magnesium(0001) bonded to alumina(100) (β-gallia type); ML-r²SCAN+rVV10 (remark: this method failed a lab check); work of separation (WoS) 0.29 J/m²
GaLu3SrSiO9 (P21/c, No. 14); ML-r2SCAN; mh* 9.0 mₑ
Ga32As31 (P-43m, No. 215); ML-r²SCAN, from the Fermi surface; directionally averaged Drude plasma energy 2.28 eV
SrSc2Zn3Pd4Pb4 (I4/m); ML-r2SCAN; plasma energy 3.12 eV
SrGa12O19 (P63/mmc); ML-r2SCAN; effective mass of electrons 0.28 mₑ
AgC2N5 (P21/c, No. 14), potassium at the carbon position, at the allowed chemical potentials that minimize its formation energy; ML-r²SCAN with HSE06 band edges (remark: further charges may be stable); formation energy with the Fermi level at midgap 2.86 eV
Ca5Be2PF19 (P63/m); ML-r²SCAN and HSE06; ε_inf 2.04
Ca3Ba6PSe2 (P4/mmm, No. 123); ML-r2SCAN; heat of formation -1.03 eV per atom
Al4AuYGe2 (Cmm2, No. 35); ML-r2SCAN; predicted energy gap 0.00 eV
In0.875Ga0.125As/In0.3125Ga0.6875As0.4375P0.5625 heterojunction, (001) orientation, at the in-plane lattice constant of InP; ML-HSE06 + SOC (remark: this method failed a lab check); ΔEc (In0.3125Ga0.6875As0.4375P0.5625 relative to In0.875Ga0.125As) 0.47 eV
hexagonal aluminum nitride (10-10)/rhombohedral lithium cobalt oxide (0001); ML-r²SCAN+rVV10 with HSE06 band edges; ΔEv (AlN relative to LiCoO2) 0.22 eV
K in an hcp Co matrix (T = 500 K); ML-r2SCAN; grain boundary segregation free energy -1.76 eV
niobium diboride–silicon(110) interface; ML-r²SCAN with HSE06 band edges (remark: this method failed a lab check); Schottky barrier Φn 0.45 eV
a-B39C4Co30Fe27; ML-r2SCAN (remark: a learned potential made the glass; the modulus is about 15% above a fully relaxed glass's); modulus of elasticity 225 GPa
YSc3O6 (P21/m), Cl on O's site; ML-r²SCAN with HSE06 band edges (remark: further charges may be stable); (+1/0) charge transition level above the VBM 4.21 eV
TeCaO3 (11-21) (P63/m, No. 176); ML-r2SCAN; specific surface energy 0.35 J/m²
NiBe2O3 (P-4m2, No. 115), vacancy on the oxygen sublattice; ML-HSE06 (remark: further charges may be stable); (+1/0) charge transition level above the VBM 1.53 eV
AlNi9La2 (P4/mmm, No. 123); ML-r2SCAN; G 51 GPa
V2Si2O7 (Fd-3m, No. 227), at a temperature of 300 K; ML-r²SCAN+U; isotope-pure lattice thermal conductivity (LTC) 4.6 W/m·K
HgGeTeO6 (P312, No. 149); ML-r2SCAN; G 41.3 GPa
Mn6SiO8 (11-20) (P63mc, No. 186), from the bulk band edges; ML-r2SCAN; E_vac − E_VBM 4.39 eV
YIr2–silicon(100) interface, with interfacial As; ML-r²SCAN with HSE06 band edges (remark: this method failed a lab check); Schottky barrier Φn 0.41 eV
BaSr2ZrO5 (Immm); ML-r2SCAN; effective mass of electrons 0.76 mₑ
Ni3Zn2MgGd9Sr4 (Pmmm, No. 47); ML-r2SCAN; plasma energy 1.82 eV
PtFe4Hf (F-43m, No. 216); ML-r2SCAN; plasma energy 3.18 eV
Mn2SeTe (P-6m2, No. 187); ML-r2SCAN; heat of formation -0.69 eV per atom
VTiBaSbAs (100) (P-4m2, No. 115); ML-r2SCAN; work function φ 3.43 eV
a-Ge20Se13Te67; ML-r²SCAN+rVV10 (remark: a learned potential made the glass); modulus of elasticity 18.5 GPa
Li5MgZnAs3 (Cm); ML-r2SCAN (remark: without LO-TO splitting); highest phonon wavenumber at q = 0 (without LO–TO splitting) 409 cm^-1
Cu16SrBa15O24 (Cm, No. 8); ML-r2SCAN; ε_inf 4.13
HfCr8FeMo2 (F-43m); ML-r2SCAN; intrinsic resistivity at 300 K 49 μΩ cm
Sb3Se2 (R-3m, No. 166); ML-r²SCAN+rVV10; heat of formation -0.12 eV per atom